crystal; symmetry; system; method; remark; result
ZrSb(PO4)3; No. 161; -; ML-DFT (r2SCAN); -; enthalpy of formation -2.48 eV atom⁻¹
Al4Mo3W3S18; P-1; temperature: 300; ML-r2SCAN+rVV10; -; isotopically pure average lattice thermal conductivity at 300 K (r2SCAN, BTE) 30.6 W/m·K
Fe2As2O7; No. 146; -; ML-r2SCAN+U and HSE06; -; static dielectric constant ε0 9.7
InGa6Ni6AsO19; No. 117; -; ML-r2SCAN+U; -; elastic shear modulus 85 GPa
Nb2Se9; P-1; F on Se's site; ML-hybrid DFT (HSE06); further charges may be stable; (+/0) donor level above the valence band 0.17 eV
junction between β-Al1.25In0.5Ga0.25O3 and β-Al0.25In0.5Ga1.25O3, strained to β-Al0.5In0.25Ga1.25O3 (−201); -; -; an ML model of a dielectric-dependent hybrid + spin-orbit coupling; this method failed a lab check; conduction band offset (second layer relative to the first layer) -0.64 eV
C11H13BrN2O5S; P-1; -; ML-r2SCAN+rVV10; -; hole effective mass mh* 9.9 m_e
CsNaEuTaO5; No. 129; -; ML-r2SCAN and HSE06; -; static dielectric constant ε0 12.3
InGaAs2(001)/ScGa2 interface; -; -; ML-r2SCAN with HSE06 band edges; this method failed a lab check; electron Schottky barrier -0.25 eV
MnFe(CrO4)2; No. 31; -; ML-r2SCAN+U; -; hole effective mass mh* 3.5 m_e
non-crystalline (SiO2)0.71(Ta2O5)0.194(Sc2O3)0.097; -; -; ML-DFT (r2SCAN); a learned potential made the glass; form. energy -3.02 eV atom⁻¹
CsYO2; No. 166; -; ML-hybrid DFT (HSE06); -; high-frequency dielectric constant 3.61
InSb2; P21/c; O on Sb's site, in the growth that favours it most; ML-r2SCAN with HSE06 band edges; further charges may be stable; defect formation energy with EF halfway between the VBM and CBM 1.83 eV
BaSi2; Pnma; -; ML-DFT (r2SCAN); without LO-TO splitting; highest-frequency Γ mode without LO–TO splitting 495 cm-1
Si(110)/RhIn interface, with interfacial Pd; -; -; ML-DFT (r2SCAN); -; interfacial energy σ -0.18 J/m^2
Si2Au; No. 33; -; ML-hybrid DFT (HSE06); -; predicted Eg 0.27 eV
Li2TlGaS4; No. 9; -; ML-hybrid DFT (HSE06); -; predicted Eg 2.67 eV
ScZrB4; No. 71; -; ML-DFT (r2SCAN); -; elastic shear modulus 229 GPa
CaYAgSe2S; No. 63; (130) facet; ML-DFT (r2SCAN); -; ionization potential (IP) 4.84 eV
amorphous Fe74B13Zr13; -; -; ML-DFT (r2SCAN); "a learned potential made the glass; the modulus is about 15% above a fully relaxed glass's"; Young's modulus (Y) 138 GPa
ScPt7; No. 225; (110) facet; ML-DFT (r2SCAN); -; surface energy σ 1.95 J/m^2
Sc3InO6; R3; -; ML-DFT (r2SCAN); -; static dielectric constant ε0 16.2
SrTe(100)/BaAl2Te4(100) interface; -; -; ML-r2SCAN+rVV10 with HSE06 band edges; -; valence band offset (film relative to the substrate) 0.93 eV
non-crystalline (Sc2O3)0.361(SiO2)0.639; -; -; ML-hybrid DFT (HSE06); a learned potential made the glass; predicted band gap (tail states included) 5.52 eV